Calculated results with some random noise added

According to approximate HSE06, a complex of Ta at a site normally held by Zr and the V_Zr defect at nearest-neighbour separation in monoclinic ZrO2 (P21/c) (remark: the host may rearrange around Ta_Zr–v_Zr(+1); the host may rearrange around v_Zr(0); v_Zr can rearrange into a lower defect) has a fixed-charge binding energy for Ta_Zr(+1) + v_Zr(0) → Ta_Zr–v_Zr(+1) of 0.15 eV.